{"formula": "orthorhombic PtGeSe (100) with a cubic TiN (100) overlayer, lattice match 2", "xc": "ML-r2SCAN+rVV10 with HSE06 band edges", "remark": "this method failed a lab check", "barrier height Φ_Bn [eV]": 0.3}
{"formula": "P-6m2 WN(10-12) on I41/a BaMoO4(101), fit 2", "xc": "ML-r2SCAN+rVV10 with HSE06 band edges", "remark": "this method failed a lab check", "barrier height Φ_Bn [eV]": 0.6}